R-3m Sb(01-15) on F-43m GaAs(110)
functional: ML-r2SCAN+rVV10
remark: this method failed a lab check
separation work: 0.45 J m⁻²

CdZnTe2(100) (P-4m2) [zincblende (110)]/TaAs(001) (I4_1md) junction
functional: ML-r2SCAN+rVV10
remark: this method failed a lab check
separation work: 2.38 J m⁻²

MnS(100) (Fm-3m)/HfO2(010) (Pbca) junction
functional: ML-r2SCAN+rVV10
remark: this method failed a lab check
separation work: 1.91 J m⁻²

HfB2(10-11) (P6/mmm)/TaN(100) (Fm-3m) junction
functional: ML-r2SCAN+rVV10
remark: this method failed a lab check
separation work: 3.06 J m⁻²

YGe(010) (Cmcm)/K3Sb(10-10) (P6_3/mmc) junction
functional: ML-r2SCAN+rVV10
remark: this method failed a lab check
separation work: 0.50 J m⁻²

Y2GeO5(20-1) (C2/c)/CuAl(11-2) (C2/m) junction, fit 3
functional: ML-r2SCAN+rVV10
remark: this method failed a lab check
separation work: 1.51 J m⁻²

Ti3AlC2(0001) (P6_3/mmc)/ScTaO4(010) (P2/c) junction
functional: ML-r2SCAN+rVV10
remark: this method failed a lab check
separation work: 2.55 J m⁻²

P6/mmm LaGa2(0001) on Fm-3m SrCl2(111)
functional: ML-r2SCAN+rVV10
remark: this method failed a lab check
separation work: 0.67 J m⁻²

Fd-3m Si(110) on Fm-3m BaSe(100)
functional: ML-r2SCAN+rVV10
remark: this method failed a lab check
separation work: 0.66 J m⁻²

Cmc21 Al4CO4(110) on Pnna BiTaO4(010)
functional: ML-r2SCAN+rVV10
remark: this method failed a lab check
separation work: 1.23 J m⁻²

Si(111) (Fd-3m)/SrTiO3(100) (Pm-3m) junction
functional: ML-r2SCAN+rVV10
remark: this method failed a lab check
separation work: 1.88 J m⁻²

BaO(100) (Fm-3m)/AlF3(0001) (R-3c) junction
functional: ML-r2SCAN+rVV10
remark: this method failed a lab check
separation work: 0.42 J m⁻²

Th3N4(0001) (R-3m)/ZrSi2(001) (Fddd) junction
functional: ML-r2SCAN+rVV10
remark: this method failed a lab check
separation work: 1.98 J m⁻²

P21/c MoO2(010) on Cmc21 Cs2S3(110)
functional: ML-r2SCAN+rVV10
remark: this method failed a lab check
separation work: 0.46 J m⁻²

Ni3Sn4(001) (C2/m)/PbSe(100) (Fm-3m) junction
functional: ML-r2SCAN+rVV10
remark: this method failed a lab check
separation work: 0.84 J m⁻²

NbP(101) (I4_1md)/Gd2O3(110) (Ia-3) junction
functional: ML-r2SCAN+rVV10
remark: this method failed a lab check
separation work: 1.57 J m⁻²

CaO(100) (Fm-3m)/Ca2Sn(001) (Pnma) junction
functional: ML-r2SCAN+rVV10
remark: this method failed a lab check
separation work: 0.67 J m⁻²

ZrN(100) (Fm-3m)/Cu2CdSnS4(103) (I-42m) junction, fit 3
functional: ML-r2SCAN+rVV10
remark: this method failed a lab check
separation work: 1.72 J m⁻²

Fm-3m Pt(100) on I41/a BaAu2O4(110), fit 2
functional: ML-r2SCAN+rVV10
remark: this method failed a lab check
separation work: 2.36 J m⁻²

BaTe(100) (Fm-3m)/PdCoO2(0001) (R-3m) junction
functional: ML-r2SCAN+rVV10
remark: this method failed a lab check
separation work: 2.17 J m⁻²

ZnGa2O4(100) (Fd-3m)/LaAlO3(10-14) (R-3c) junction
functional: ML-r2SCAN+rVV10
remark: this method failed a lab check
separation work: 3.46 J m⁻²

CsS(011) (Immm)/ZnF2(101) (P4_2/mnm) junction
functional: ML-r2SCAN+rVV10
remark: this method failed a lab check
separation work: 0.34 J m⁻²

PdSi(111) (Pnma)/RbHgF3(110) (Pm-3m) junction
functional: ML-r2SCAN+rVV10
remark: this method failed a lab check
separation work: 1.93 J m⁻²

Nb2Se3(10-1) (P2_1/m)/KCl(100) (Fm-3m) junction
functional: ML-r2SCAN+rVV10
remark: this method failed a lab check
separation work: 0.25 J m⁻²

SrBi2Ta2O9(100) (Cmc2_1)/GaP(100) (F-43m) junction
functional: ML-r2SCAN+rVV10
remark: this method failed a lab check
separation work: 2.00 J m⁻²

InF3(10-14) (R-3c)/Re(10-10) (P6_3/mmc) junction
functional: ML-r2SCAN+rVV10
remark: this method failed a lab check
separation work: 2.04 J m⁻²

Ti2O3(0001) (R-3c)/Si3N4(10-10) (P31c) junction
functional: ML-r2SCAN+rVV10
remark: this method failed a lab check
separation work: 2.89 J m⁻²

Ta2N(10-10) (P-31m)/CaMg2As2(0001) (P-3m1) junction
functional: ML-r2SCAN+rVV10
remark: this method failed a lab check
separation work: 2.03 J m⁻²

R-3m AgScO2(01-12) on Pm-3m BaSnO3(110)
functional: ML-r2SCAN+rVV10
remark: this method failed a lab check
separation work: 1.28 J m⁻²

Ir(111) (Fm-3m)/Ta2Ni(211) (I4/mcm) junction, fit 3
functional: ML-r2SCAN+rVV10
remark: this method failed a lab check
separation work: 6.29 J m⁻²

Pbam Bi2Al4O9(001) on Fm-3m BaTe(100)
functional: ML-r2SCAN+rVV10
remark: this method failed a lab check
separation work: 0.38 J m⁻²

MoB(001) (I4_1/amd)/RuAs2(101) (Pnnm) junction
functional: ML-r2SCAN+rVV10
remark: this method failed a lab check
separation work: 3.15 J m⁻²